Task: estimate the ML-r2SCAN meta-GGA result for the (0001) surface of F1 Lu3 O4 (#166).
Answer: ionization energy 6.59 eV

Task: estimate the ML-r2SCAN+rVV10 result for amorphous Si70Mo26Al4 oxynitride with 17% N (remark: a learned potential made the glass).
Answer: Young's modulus 84 GPa

Q: What does ML-r2SCAN meta-GGA give for the (100) surface of Sb1 Sc1 Th1 (#129)?
A: The surface energy is 1.16 J/m2.

Task: estimate the ML-r2SCAN+U result for Al1 Ga1 Li2 Ni2 O6 (#5).
Answer: predicted band gap 3.90 eV

Q: What does ML-r2SCAN+rVV10 with HSE06 band edges give for rubidium iodide (100) [Fm-3m] grown on calcium peroxide (001) [I4/mmm]?
A: The valence offset (film less substrate) is 0.41 eV.

Q: What does ML-r2SCAN+rVV10 with HSE06 band edges give for lithium arsenide (0001) [P63/mmc] grown on lithium nitride (10-10) [P6/mmm]?
A: The valence offset (film less substrate) is 0.53 eV.

Q: What does ML-HSE06 + SOC give for the gallium antimonide/ZnS0.0625Se0.375Te0.5625 heterojunction, pseudomorphic on GaAs(001) (remark: this method failed a lab check)?
A: The hole barrier from the first layer into the second is 1.27 eV.

Task: estimate the ML-r2SCAN+rVV10 result for amorphous Ge–Te–Se (21 at.% Ge, 36 at.% Te and 43 at.% Se) (remark: a learned potential made the glass).
Answer: Young's modulus 16.3 GPa

Q: What does ML-r2SCAN meta-GGA give for Rh3Al8 (Cmmm)?
A: The formation energy is -0.72 eV/atom.

Task: estimate the ML-r2SCAN meta-GGA result for F-terminated diamond(001) contacted by platinum silicide.
Answer: interface energy -2.80 J/m²

Q: What does ML-r2SCAN with HSE06 band edges give for AlGaSb2(001) contacted by Rh2Sn (remark: this method failed a lab check)?
A: The electron barrier is 0.52 eV.

Task: estimate the ML-r2SCAN+rVV10 result for single-layer germanium monosulfide in contact with tantalum nitride (100).
Answer: unrelaxed work of separation 2.70 J/m²